ML-r2SCAN meta-GGA predicts that B5Ir3Pd5Rh2 [Pm-3m] has an E_f of -0.19 eV atom⁻¹.
ML-r2SCAN+rVV10 with HSE06 band edges gives the point defect V_Zr in Ag2Se4ZnZr [I-42m] (in the growth that favours it most) (remark: further charges may be stable) a formation energy ΔE_f with the Fermi level at the center of the bandgap of 1.74 eV.
ML-r2SCAN+U gives O10Pu3Zn4(001) [Cmce] (from the bulk band edges) an ionization potential of 5.43 eV.
ML-HSE06 hybrid DFT gives amorphous Si0.51Ta0.27La0.22O2.025 (remark: a learned potential made the glass) an estimated gap with tail states of 5.30 eV.
ML-r2SCAN meta-GGA predicts that Tc in hcp Co at 600 K has a Gibbs energy of GB segregation of -0.22 eV.
ML-r2SCAN meta-GGA gives O10Se3SnV [P-3m1] a clamped-ion permittivity ε_∞ computed with the r2SCAN functional of 3.77.
ML-r2SCAN meta-GGA gives a single In ↔ Zn site swap in ZnIn2O4 (zinc indate) [Fd-3m] (charge: 0) a site-exchange energy for two neighboring atoms of 0.34 eV.
ML-HSE06 hybrid DFT predicts that AlGaNa2Se4(320) [Pna2_1] (from the bulk band edges) has an ionization potential of 6.13 eV.
ML-r2SCAN meta-GGA gives AlF6KLi2 [R-3] an ε(0) of 6.07.
ML-r2SCAN meta-GGA predicts that CFe2P2Y2(30-1) [C2/m] has an E_vac − E_F of 3.66 eV.
ML-HSE06 hybrid DFT predicts that Mg2Mn2O5V [P-4m2] has an optical dielectric constant of 4.05.
ML-r2SCAN, quasi-harmonic to first order predicts that Ti2C (dititanium carbide) [P-3m1] has a r2SCAN-calculated average linear thermal expansivity at T = 300 K of 5.7 ppm/K.
ML-r2SCAN meta-GGA predicts that InO5SrV(111) [C2/c] (from the bulk band edges) has an ionization potential of 6.60 eV.
ML-r2SCAN meta-GGA predicts that SmVO4 (samarium vanadate) [I4_1/a] has an isotropic average of the lattice thermal conductivity tensor at 300 K without isotopic disorder (phonon Boltzmann equation, r2SCAN meta-GGA) of 6.7 W/mK.
an ML model of the study of adsorption in HSE06+D4 (starting from r2SCAN's structures) gives the (-341) surface of PdSi4P4 [P1] an adsorption energy E_ads of CH3 calculated using HSE06 with the D4 dispersion correction of -0.37 eV.
ML-HSE06 hybrid DFT gives DyO9Ta3(10-1) [P2_1/m] (from the bulk band edges) (remark: 4f levels left out) an ionization potential of 7.45 eV.